# Predictions of a model fitted to DFT for known or invented materials (not simulated directly)

The neutral Se vacancy (V_Se) in HfMn2Se4 (space group P2/c) (at the Se-rich extreme) was studied in ML-r²SCAN+rVV10, where its formation energy equals 3.50 eV.

Within ML-HSE06, the Ru2OS3 (11-2) surface (space group P2_1) (from the bulk band edges) is found to have an ionization energy of 6.09 eV.

Within ML-HSE06, Al incorporated on the Si sublattice (Al_Si) in Ag2CaSiSe4 (space group I222) (remark: further charges may be stable) is found to have a transition level above valence band (0/-1) of 0.00 eV.

FeBi7Sb24S48 (space group P1) was studied in ML-r²SCAN+rVV10, where its hole mass equals 4.3 m_e.

Within ML-r²SCAN+U, Fe5Rb3O9 (space group C2/c) is found to have a hole mass of 8.4 m_e.

Cu6Nb3Y3CeSr10O30 (space group Cc) was studied in ML-r2SCAN, where its bulk modulus equals 127 GPa.

Within ML-r2SCAN, RuAl3O6 (space group P2) is found to have a shear modulus of 139 GPa.

Within ML-r²SCAN+rVV10 with HSE06 band edges, W incorporated on the Ga sublattice (W_Ga) in GaCdSbSe (space group R3m) (at the allowed chemical potentials that minimize its formation energy) (remark: further charges may be stable) is found to have a formation energy with Fermi level in mid gap of 3.00 eV.